Within ML-r²SCAN, orthorhombic Ba₅CaMg₆ (Immm) is found to have an interband part of Im ε(ω) at a photon energy of 5 eV of 1.97. hexagonal BaPtGa (P6₃/mmc) was studied in ML-r²SCAN+rVV10, where its F_vib(50 K) equals 16.2 meV per atom. Within ML-r²SCAN, trigonal Sc₂PdGe₆ (P-3m1) is found to have an interband part of Im ε(ω) at a photon energy of 1 eV of 44.8. Sr3Bi3Te3S5 (P6/mmm) was studied in ML-r²SCAN+rVV10, where its CIELAB lightness L* equals 67.8. Within ML-r²SCAN, monoclinic RhIrSi₄ (C2/c) is found to have an electronic density of states at the Fermi level N(EF) of 0.319 per eV per atom. NiAu2Zn5 (I4/mmm) was studied in ML-r²SCAN, where its AU equals 6.2. monoclinic B₁₆H₁₂IN (C2) was studied in ML-r²SCAN+rVV10, where its hole density-of-states effective mass equals 9.3 m₀. Within ML-DD-RSH-CAM, interstitial hydrogen (Hᵢ) in tetragonal YVO₄ (I4₁/a) (remark: further charges may be stable) is found to have a (+1/0) CTL below the CBM of 1.94 eV. tetragonal ZrTiSiO₆ (P4₂nm) was studied in ML-r²SCAN, where its bulk modulus B equals 235 GPa. Within ML-r²SCAN, triclinic C₈Cl₁₃NO₃ (P-1) is found to have a r2SCAN-calculated gap in the absence of spin-orbit effects of 3.17 eV. Within ML-r²SCAN, hexagonal SrMgIn (P-62m) is found to have an average phonon frequency of 117 cm-1. orthorhombic Y₃Al₃Sn₂ (Cmcm) was studied in ML-r²SCAN, where its reflectance at 550 nm equals 51.1 %. Na4CrO5 (P1) was studied in ML-r²SCAN+U+rVV10, where its energy change from FM to the most stable non-FM ordering equals 0 meV per magnetic atom. triclinic Sn₂BiF (P-1) was studied in ML-r²SCAN+rVV10, where its magnetic moment equals 0.000 μB/atom. tetragonal Cs₂RbLa₂PrTe₁₂ (P4/nbm) was studied in ML-r²SCAN + SOC, where its conduction-band spin-splitting coefficient α equals 0.0000 eV Å. Within ML-r²SCAN, monoclinic Ba₃Ca₂Ge₂N₆ (C2/c) is found to have a ⟨ħω_LO⟩ of 43.9 meV.